Rough figures, taken from calculations and perturbed at random

Compound	Space group	System	Method	Remark	Result
wurtzite GaN	-	substitutional C on the N sublattice paired with Mn substituting for Ga	approximate HSE06	-	+1/0 level, VBM-referenced 0.93 eV
monoclinic HfO2	P21/c	Mg_Hf substitutional defect directly beside one Nb atom in place of a host Hf atom	approximate HSE06	the host may rearrange around Mg_Hf–Nb_Hf(+1)	transition level above valence band (+1/-1) 1.29 eV
α-quartz SiO2	-	C on Si's site	approximate HSE06	-	thermodynamic +1/0 level above the valence band 0.62 eV
Hf0.5Zr0.5O2 in hafnia's polar orthorhombic form, with Hf and Zr in alternate (001) planes	-	Al_Hf substitution paired with a vacancy on the oxygen site	approximate HSE06	-	0/-1 ionization level above the VBM 4.15 eV
4H-SiC	-	nearest-neighbour pair of Cl substituting for C and B on the Si sublattice	approximate HSE06	-	binding energy associated with B_Si(-1) + Cl_C(+1) → B_Si–Cl_C(0) 2.58 eV
θ-Al2O3	C2/m	N_O-V_Al complex	approximate HSE06	N_O–v_Al(-3) may not be converged; N_O–v_Al(-4) may not be converged; N_O–v_Al can rearrange into a lower defect	location of ε(-3/-4) above the valence band edge 4.58 eV
β-Ga2O3	-	nearest-neighbour pair of a single Zr atom replacing Ga and a single Ti atom replacing Ga	approximate HSE06	-	binding energy in the neutral charge state 0.1 eV
monoclinic ZrO2	P21/c	silicon on the zirconium site	approximate HSE06	-	thermodynamic charge transition level (0/-1) from the valence band 4.26 eV